* non-crystalline SiLaScON (22.4 at.% Si, 10.1 at.% La, 4.8 at.% Sc, 53.9 at.% O and 8.8 at.% N): ML-r²SCAN (remark: a learned potential made the glass) formation energy -3.0 eV/atom
* non-crystalline silicon magnesium titanium oxide (Si$_{0.47}$Mg$_{0.42}$Ti$_{0.11}$O$_{1.58}$): ML-r²SCAN (remark: a learned potential made the glass) formation energy -3.0 eV/atom
* non-crystalline Te-Si-Se-Ge (25 at.% Si, 20 at.% Se and 5 at.% Ge, balance Te): ML-r²SCAN+D3 (remark: a learned potential made the glass) formation energy -0.1 eV/atom
* non-crystalline Te-Sb-S-Si (12 at.% Sb, 12 at.% S and 5 at.% Si, balance Te): ML-r²SCAN+D3 (remark: a learned potential made the glass) formation energy 0.0 eV/atom